ML-r²SCAN+rVV10 gives Tl₂GeSeS₂(010) surface [Cmcm, #63] an ionisation energy of 4.9 eV.
ML-r²SCAN+rVV10 gives C₁₅H₁₃I₃O₅ [P1̄, #2] an electron effective mass m* of 6 m₀.
ML-r²SCAN+rVV10 predicts that Ba₃Pd₄Bi₄ [Immm, #71] has an elastic shear modulus of 19 GPa.
ML-r²SCAN+rVV10 gives amorphous Ag14Hf27P11Te48 (remark: a learned potential made the glass) a density (d) of 7.9 g cm⁻³.
ML-r2SCAN predicts that Fe₈₂B₇La₆Hf₅ glass (remark: a learned potential made the glass) has a density (d) of 7.9 g cm⁻³.
ML-r2SCAN predicts that PbY₂S₄(111) surface [Cmcm, #63] has an ionisation energy of 5.6 eV.
ML-r2SCAN gives the (110) surface of Co2MnIn [Fm-3m] a r2SCAN-calculated oxygen adsorption energy ΔE_O of -1.0 eV.
ML-r2SCAN predicts that MgNi₂As₂(213) surface [I4/mmm, #139] has a r2SCAN-calculated hydrogen adsorption energy ΔE_H of 0.1 eV.
ML-r²SCAN with HSE06 band edges gives In_{Mg} in Hf₂MgZnSn₂S₈ [Pna2₁, #33] (in the growth regime where the defect forms most readily) (remark: further charges may be stable) a midgap formation energy of 0.4 eV.
ML-r2SCAN predicts that SrBe₄PNO₆ [P1̄, #2] (remark: without LO-TO splitting) has a top zone-centre optical mode of 1152 cm^-1.
ML-HSE06 with spin–orbit coupling gives the AlAsP (P fraction 0.5625)/ZnSe interface (substrate: GaAs(001)) (remark: this method failed a lab check) a valence band offset Ev(AlAs₀.₄₃₇₅P₀.₅₆₂₅) − Ev(ZnSe) of 0.3 eV.
ML-r²SCAN on a learned potential's paths predicts that O vacancy (Vac_{O}) diffusion in KErMo₂O₈ [Pbcn, #60] (ion charge: -2, path: the easiest) has an E_mig of 0.7 eV.
ML-r2SCAN gives Y₆GeSi₂S₃(1̄11) surface [P1, #1] a work function Φ of 3.5 eV.
ML-r2SCAN predicts that amorphous SiO2/HfO2 with an oxide layer of 50% Ga and 50% Nd (remark: a learned potential made the glass; this method failed a lab check; the HfO2 is largely crystalline) has a gate threshold voltage shift of -0.31 V.
ML-r²SCAN with HSE06 band edges gives Mo₃Ge on a Si(001) substrate, with La segregation (remark: this method failed a lab check) an electron barrier height of 0.3 eV.
ML-r²SCAN+rVV10 with HSE06 band edges gives Ni(111) on ScPO4(100) (zircon structure) an electron barrier height of 2.2 eV.